| compound | functional | remark | electron barrier [eV] |
|---|---|---|---|
| 3C-SiC(110) covered by TiRh$_3$ | ML-r2SCAN with HSE06 band edges | this method failed a lab check | 0.70 |
| diamond(110) covered by Ru | ML-r2SCAN with HSE06 band edges | this method failed a lab check | 4.31 |
| TiP on In2AsP(001) | ML-r2SCAN with HSE06 band edges | this method failed a lab check | -0.02 |
| WGe2 on CdTe(110) | ML-r2SCAN with HSE06 band edges | this method failed a lab check | 0.26 |
| RhSn on Si(001) | ML-r2SCAN with HSE06 band edges | this method failed a lab check | 0.63 |
| AlGaAs$_2$(110) covered by Ti$_2$AlC | ML-r2SCAN with HSE06 band edges | this method failed a lab check | 0.62 |
| Si(001) covered by Ni$_2$Ge | ML-r2SCAN with HSE06 band edges | this method failed a lab check | 0.53 |
| 3C-SiC(001) covered by Ni$_2$Ge | ML-r2SCAN with HSE06 band edges | this method failed a lab check | 0.68 |
| AlP(001) covered by Ti$_3$Au | ML-r2SCAN with HSE06 band edges | this method failed a lab check | 0.49 |
| InP(001) covered by NbCrN | ML-r2SCAN with HSE06 band edges | this method failed a lab check | 0.26 |
| ZnO(000$\bar{1}$) covered by TiSi | ML-r2SCAN with HSE06 band edges | this method failed a lab check | 0.12 |
| Ge(110) covered by Y$_5$Si$_3$ | ML-r2SCAN with HSE06 band edges | this method failed a lab check | 0.52 |
| SiGe(110) covered by LaSi | ML-r2SCAN with HSE06 band edges | this method failed a lab check | 0.68 |
| β-Ga$_2$O$_3$(100) covered by Mo$_5$Si$_3$ | ML-r2SCAN with HSE06 band edges | this method failed a lab check | 0.37 |
| HfPt3 on AlGaSb2(001) | ML-r2SCAN with HSE06 band edges | this method failed a lab check | 0.53 |
| Ge(111) covered by Pd$_2$B | ML-r2SCAN with HSE06 band edges | this method failed a lab check | 0.63 |
| H-terminated diamond(110) covered by TiSi | ML-r2SCAN with HSE06 band edges | this method failed a lab check | 4.88 |
| Ga$_2$AsP(001) covered by MgCu$_2$ | ML-r2SCAN with HSE06 band edges | this method failed a lab check | 0.93 |
| Ge(110) covered by AuCu$_3$ | ML-r2SCAN with HSE06 band edges | this method failed a lab check | 0.59 |
| InP(001) covered by RhAs | ML-r2SCAN with HSE06 band edges | this method failed a lab check | 0.42 |
| GaAs(001) covered by Ti$_3$Rh$_5$ | ML-r2SCAN with HSE06 band edges | this method failed a lab check | 0.60 |
| GaN(0001) covered by α-FeSi$_2$ | ML-r2SCAN with HSE06 band edges | this method failed a lab check | 0.74 |
| Bi on c-BN(001) | ML-r2SCAN with HSE06 band edges | this method failed a lab check | 3.09 |
| c-BN(110) covered by TaV$_2$ | ML-r2SCAN with HSE06 band edges | this method failed a lab check | 3.15 |
| AlGaN$_2$(000$\bar{1}$) covered by ZrSi$_2$ | ML-r2SCAN with HSE06 band edges | this method failed a lab check | 1.82 |
| Pd3P on InGaAs2(001) | ML-r2SCAN with HSE06 band edges | this method failed a lab check | 0.05 |
| Si(110) covered by LaPb$_3$, with interfacial O | ML-r2SCAN with HSE06 band edges | this method failed a lab check | 0.55 |
| N-terminated diamond(110) covered by LaIr$_5$ | ML-r2SCAN with HSE06 band edges | this method failed a lab check | 2.74 |
| 6H-SiC(000$\bar{1}$) covered by Ni$_3$B | ML-r2SCAN with HSE06 band edges | this method failed a lab check | 1.07 |
| β-Ga$_2$O$_3$(100) covered by HfOs | ML-r2SCAN with HSE06 band edges | this method failed a lab check | 0.11 |
| Ti3Cu4 on GaSb(110) | ML-r2SCAN with HSE06 band edges | this method failed a lab check | 0.25 |
| c-BN(001) covered by PdH | ML-r2SCAN with HSE06 band edges | this method failed a lab check | 3.24 |